Machine-learning estimates, not calculations

Calculations on migration of the Pt interstitial in zinc-blende indium phosphide (F-43m) (q=0) with ML-estimated hybrid DFT (HSE06) yield a migration barrier of 0.73 eV.

With surrogate DFT (r2SCAN), we obtain for migration of the Zn interstitial in monoclinic zirconia (P2_1/c) (q=+2) a migration barrier of 2.18 eV.

Calculations on vacancy-assisted diffusion of substitutional Ga on S sites in zinc-blende ZnS (F-43m) (q=+1) with ML-estimated DFT (r2SCAN) yield a migration barrier of 2.07 eV.

With ML-DFT (r2SCAN), we obtain for Ru migration by the vacancy mechanism in TiC (Fm-3m) (rock-salt, on C's site, paired with a vacancy of C) a migration barrier of 4.55 eV.

Calculations on migration of the Re interstitial in diamond-cubic germanium (Fd-3m) (q=+1) with surrogate DFT (r2SCAN) yield a migration barrier of 1.01 eV.

Calculations on migration of the Cu interstitial in zinc-blende gallium antimonide (F-43m) (q=0) with ML-estimated DFT (r2SCAN) yield a migration barrier of 0.26 eV.

With surrogate hybrid DFT (HSE06), we obtain for migration of the B interstitial in wurtzite aluminum nitride (P6_3mc) (q=+1) a migration barrier of 1.34 eV.

Calculations on Pt migration by the interstitial mechanism in ZrSiO4 (I41/amd) (zircon-type, charge +2) with ML-estimated hybrid DFT (HSE06) yield a migration barrier of 1.11 eV.

With surrogate DFT (r2SCAN), we obtain for vacancy-assisted diffusion of substitutional Bi on C sites in 4H-silicon carbide (P6_3mc) (q=+1) a migration barrier of 5.67 eV.

With surrogate DFT (r2SCAN), we obtain for migration of the Zn interstitial in β-silicon nitride (P6_3/m) (q=0) a migration barrier of 0.1 eV.

With surrogate DFT (r2SCAN), we obtain for migration of the Cr interstitial in cuprite cuprous oxide (Pn-3m) (q=+2) a migration barrier of 0.73 eV.

With estimated DFT (r2SCAN), we obtain for vacancy-assisted diffusion of substitutional Ti on B sites in zinc-blende boron arsenide (F-43m) (q=+2) a migration barrier of 3.99 eV.